Compound & Symmetry & Method & Remark & Estimated least direct gap [eV] \\
\hline
SrNdHoO4 & I4mm & ML-HSE06 & 4f levels left out & 5.08 \\
VCd3Sb2S5Cl2 & Pmmn & ML-HSE06+D3 & - & 2.03 \\
(O2)Sb(Br2)K6 & P-1 & ML-HSE06 & - & 1.63 \\
Y$_{27}$AsN$_{26}$ & Fm-3m & ML-r2SCAN & - & 0.40 \\
cesium aluminum antimonide Cs$_{6}$AlSb$_{3}$ & P2$_{1}$/m & ML-HSE06 & - & 1.32 \\
silver magnesium titanium chloride AgMgTiCl$_{6}$ & C2/c & ML-r2SCAN+U & - & 1.42 \\
Cd$_{3}$Mg$_{6}$Te$_{4}$Se$_{3}$S$_{2}$ & Imm2 & ML-r2SCAN+rVV10 & - & 1.87 \\
Cd$_{2}$Fe$_{3}$NbP$_{6}$O$_{24}$ & P1 & ML-HSE06 & - & 3.81 \\
sodium aluminum sulfide NaAlS$_{2}$ & P6$_{3}$/mmc & ML-r2SCAN & - & 3.60 \\
W$_{3}$Ta$_{2}$OsTi$_{2}$Mg$_{2}$Sr$_{2}$Ba$_{8}$O$_{30}$ & Immm & ML-r2SCAN+U & - & 0.66 \\
BaSiF6 & R-3 & ML-r2SCAN+rVV10 & - & 8.51 \\
osmium zinc silicide OsZnSi & I4mm & ML-HSE06 & - & 1.69 \\
Tl2Te & P-3m1 & ML-HSE06 & - & 0.85 \\
CuBiCO$_{5}$ & P2$_{1}$/c & ML-r2SCAN+U & - & 1.01 \\
actinium osmium hydride AcOsH$_{5}$ & Cmcm & ML-HSE06 & - & 2.62 \\
barium yttrium molybdenum oxide Ba$_{2}$YMoO$_{6}$ & P2$_{1}$/c & ML-HSE06 & - & 1.17 \\